Within ML-r2SCAN, glassy 63.1Al<sub>2</sub>O<sub>3</sub>·17.1Na<sub>2</sub>O·19.8SiO<sub>2</sub> (remark: a learned potential made the glass) is found to have a static k value of 7.4. Sc in an interstitial position in Lu<sub>3</sub>Al<sub>5</sub>O<sub>12</sub> garnet was studied in an ML model of the study of a defect (r²SCAN, against HSE06's band edges) (remark: further charges may be stable), where its defect formation energy E<sub>f</sub> (E<sub>F</sub> at midgap, most favorable chemical potentials) equals 2.3 eV. Within ML-r²SCAN+rVV10, glassy 37Nb<sub>2</sub>O<sub>5</sub>·55.1TiO<sub>2</sub>·8Ta<sub>2</sub>O<sub>5</sub> (remark: a learned potential made the glass) is found to have a material density of 4.6 g/cc. Within ML-r2SCAN, MgMnInSc4 (space group P-3m1) is found to have a plasma frequency of 2.1 eV. amorphous Zr<sub>0.6</sub>Dy<sub>0.4</sub>O<sub>1.54</sub>N<sub>0.17</sub> on top of 1L WS<sub>2</sub> was studied in ML-r²SCAN with hybrid band edges (remark: a learned potential made the glass; this method failed a lab check; 4f levels left out), where its conduction band lineup (Zr<sub>0.6</sub>Dy<sub>0.4</sub>O<sub>1.54</sub>N<sub>0.17</sub> measured from WS<sub>2</sub>) equals 2.3 eV. the (011) Co<sub>2</sub>Th<sub>3</sub>B<sub>5</sub> surface (space group Immm) was studied in ML-RPBE, where its DFT-RPBE adsorption energy E<sub>ads</sub> of H equals -0.7 eV. Within ML-r2SCAN, (H<sub>3</sub>O)SbF<sub>6</sub> (space group I2<sub>1</sub>3) is found to have an effective mass of electrons of 0.8 m_0. the amorphous HfO<sub>2</sub>/largely disordered Co<sub>3</sub>La interface, with 4.5 O/nm² at the interface was studied in ML-r2SCAN (remark: a learned potential made the glass; this method failed a lab check), where its Φ<sub>m</sub>,eff equals 3.7 eV. Paired Ga-on-Ti and Ti-on-Ga antisites in Ti<sub>3</sub>Ga (space group Pm-3n) (charge: 0) was studied in ML-r2SCAN, where its site-exchange energy for two neighboring atoms equals 1.2 eV. Within ML-r2SCAN, La3TiZn4CoAu (space group I4/mmm) is found to have a bulk modulus B of 69 GPa. Ag<sub>2</sub>SO<sub>4</sub> (space group Fd-3m) was studied in ML-r2SCAN, where its electronic dielectric permittivity ε<sub>el</sub> (r2SCAN meta-GGA) equals 3.6. Within ML-r2SCAN, Sc<sub>2</sub>BiPt<sub>3</sub>O<sub>9</sub> (space group P-3m1) is found to have a predicted E<sub>gap</sub> of 0.0 eV. Within ML-r²SCAN+rVV10 with HSE06 band edges, 1L MoS<sub>2</sub> in contact with Cu (111) (remark: this method failed a lab check) is found to have an E<sub>c</sub> − E<sub>F</sub> at the interface of 0.5 eV. Within ML-HSE06, MnGeRuO<sub>6</sub> (space group P-31m) (remark: without LO-TO splitting) is found to have an ω<sub>max</sub>(Γ) of 719 cm⁻¹. PtSc<sub>2</sub>S<sub>4</sub> (space group C2/c) was studied in ML-r²SCAN and r²SCAN+rVV10, where its static ε<sub>r</sub> equals 19. Re(0001) on NiGe(111) (MnP structure) was studied in ML-r²SCAN+rVV10 (remark: this method failed a lab check), where its ideal work of separation equals 3.7 J m-2. A substitutional Al impurity at the Si site in olivine-type Ca<sub>2</sub>SiSe<sub>4</sub> was studied in ML-r²SCAN+rVV10 with HSE06 band edges (remark: further charges may be stable), where its (0/-) acceptor level above the valence band equals 0.7 eV. Within ML-r²SCAN+rVV10, monoclinic LaNbO<sub>4</sub> (110) deposited on rock-salt NiO (100) (remark: this method failed a lab check) is found to have an ideal work of separation of 1.1 J m-2. Within ML-r2SCAN, the (10-10) surface of La2Ga3Pb3 (space group P63/mcm) is found to have a surface formation energy of 0.6 J m-2. Within ML-r²SCAN+rVV10, PbS2 (space group R-3m) is found to have a predicted E<sub>gap</sub> of 0.4 eV. H<sub>15</sub>C<sub>12</sub>BrN<sub>2</sub>O<sub>4</sub> (space group P2<sub>1</sub>) was studied in ML-r²SCAN+rVV10, where its effective mass of electrons equals 9 m_0. CoIn<sub>2</sub>LaO<sub>6</sub> (space group R3) (at 300 K) was studied in ML-r²SCAN+U, where its κ<sub>lat</sub> without phonon-isotope scattering equals 6 W m⁻¹ K⁻¹. V2SiN (space group P63/mmc) was studied in ML-PBEsol, where its intrinsic resistivity at 300 K equals 30 μΩ·cm. A dilute Ge solute in Ni (space group Fm-3m) was studied in ML-r2SCAN, where its enthalpy of dissolution of the solute from its elemental form equals -0.8 eV.